Machine-learning estimates, not calculations

α-SnO (space group P4/nmm), Mg_Sn substitutional defect as a nearest neighbour of substitutional Mg on the Sn site; ML-estimated HSE06; binding energy (positive if they attract) (between neutral defects) 0.23 eV
cubic diamond (C), nearest-neighbour configuration of Si on the C sublattice and In on the C sublattice; ML-predicted HSE06 (remark: shallow levels aren't counted); +1/0 thermodynamic level (from VBM) 2.24 eV
rutile SnO2 (space group P42/mnm), nearest-neighbor pair of gallium at an oxygen site and a boron atom occupying a tin site; estimated HSE06; association energy for B_Sn(-1) + Ga_O(+3) → B_Sn–Ga_O(+2) 3.65 eV
cubic GaAs, Ag_Ga-C_As pair; estimated HSE06; binding energy (positive if they attract) (Ag_Ga(-1) + C_As(-1) → Ag_Ga–C_As(-2)) -0.26 eV
monoclinic ZrO2, In_Zr-Nb_Zr complex; estimated HSE06; binding energy (positive if they attract) (In_Zr(-1) + Nb_Zr(+1) → In_Zr–Nb_Zr(0)) 0.31 eV
AlAs, -1 state of N_As with a neighbouring V_As, zinc-blende; surrogate r2SCAN; kinetic barrier to long-range diffusion 2.58 eV
h-BN, nearest-neighbor pair of interstitial H and an As atom occupying a B site; surrogate HSE06 (remark: shallow levels aren't counted); transition level above valence band (+1/0) 3.61 eV
cubic In2O3, F interstitial beside Ca in place of one In atom; ML-estimated HSE06; binding energy, neutral complex from neutral partners 0.84 eV
monoclinic HfO2, Li_Hf substitution beside substitutional Al on the Hf sublattice; surrogate HSE06 (remark: shallow levels aren't counted); ε(-1/-2) above the valence band maximum 1.32 eV
zinc-blende BAs, nearest-neighbour configuration of Ta occupying one B site and S substituting for As; estimated HSE06; binding energy (positive if they attract) (S_As(+1) + Ta_B(0) → S_As–Ta_B(+1)) 0.88 eV
crystalline InGaZnO4, with Ga and Zn ordered in rows, complex of Mg at a site normally held by In and the P_Zn substitutional defect at nearest-neighbour separation; ML-estimated HSE06; binding energy (positive if they attract) (Mg_In(-1) + P_Zn(+3) → Mg_In–P_Zn(+2)) 0.97 eV
bulk 2H-MoS2, complex of Mg occupying one Mo site and Si occupying one Mo site at nearest-neighbour separation; ML-predicted HSE06; energy released by the reaction Mg_Mo(-1) + Si_Mo(-1) → Mg_Mo–Si_Mo(-2) 0.64 eV